Rough figures, taken from calculations and perturbed at random

Q: What does approximate DFT-HSE06 give for the lanthanum-fluorine pair (La_Hf–F_i) in monoclinic HfO2 in P21/c, no. 14 (remark: the host may rearrange around La_Hf–F_i(+1); a lower state of La_Hf–F_i(+1) may be missing; the host may rearrange around La_Hf(+2); F_i(+1) can rearrange into a lower defect; F_i can rearrange into a lower defect)?
A: The pair binding energy for Fermi level at the host's own trapped hole's level (> 0 is attractive) is 1.81 eV.